ML-HSE06 + SOC predicts that the junction between AlGaN (Al content 18.75%) and InAlN (In content 18.75%), (0001) orientation, at the in-plane lattice constant of AlN (remark: this method failed a lab check) has a hole barrier from the first layer into the second of 0.1 eV.